Estimates, from a fitted model

ML-estimated band gap [electron-volts]
GaC5O8: 5.04
Sr5Gd8Zn4O21: 4.77
Sr3FeSe4Cl (Pnma): 1.31
LaSBr0.59Cl0.41: 3.65
CsMgSbSe3 (Cmcm, No. 63): 1.84
FeZn0.3I2.7O9: 2.24
Cs2WO0.5Cl5.5: 1.26
Li0.9Tl0.1S: 2.29